Neural-network predictions for possibly hypothetical materials.

When the KNb0.5Sb0.5O3/KTa0.5Nb0.5O3 interface on a (001) KTa0.75Nb0.25O3 substrate is calculated with an ML model of a dielectric-dependent hybrid with spin–orbit coupling (remark: this method failed a lab check), the hole barrier from the first layer into the second is -0.29 eV.
We ran ML-DFT (r2SCAN) on the (0001) surface of EuAgP [P63/mmc] and found that its work function is 2.11 eV.
We ran ML-DFT (PBEsol) on Ta2ReC2 [Pmc21] and found that its shear modulus is 183 GPa.
We ran an ML model of a dielectric-dependent hybrid with spin–orbit coupling on the KTa0.75Nb0.25O3/Ca0.5Pb0.5HfO3 interface on a (001) PbTiO3 substrate (remark: this method failed a lab check) and found that its electron barrier from the first layer into the second is 2.06 eV.
When orthorhombic Nb3B4(001) on tetragonal TiAlN2(001) [rock salt (100)] is calculated with ML-r2SCAN+rVV10 (remark: this method failed a lab check), the work of separation is 3.61 J/m².
When melt-quenched amorphous LaSiAlON (20.9 at.% La, 14.6 at.% Si, 3.9 at.% Al, 48.4 at.% O and 12.1 at.% N) is calculated with ML-hybrid DFT (HSE06) (remark: a learned potential made the glass), the estimated gap with tail states is 4.33 eV.
We ran ML-DFT (r2SCAN) on Zr6AuC4 [Cmcm] and found that its plasma frequency is 2.70 eV.
We ran ML-DFT (r2SCAN) on triclinic BaMgC2 [P1] and found that its shear modulus is 26.6 GPa.